Approximate values from a learned model for possibly hypothetical materials (not first-principles results):

Q: What does ML-r2SCAN give for the (041) facet of Ga₂Pd₅Mg in Pbam, No. 55?
A: The work function is 4.62 eV.

Task: estimate the ML-r2SCAN result for the (201) facet of Sc₄AuSn₃ in P4/mmm, No. 123.
Answer: work function 3.82 eV

Task: estimate the ML-r2SCAN result for the (001) facet of La₅NSe₄ in C2/m, No. 12.
Answer: work function 2.78 eV

Task: estimate the ML-r2SCAN result for the (310) facet of Hf₄NbN₄ in I4/m, No. 87.
Answer: work function 2.70 eV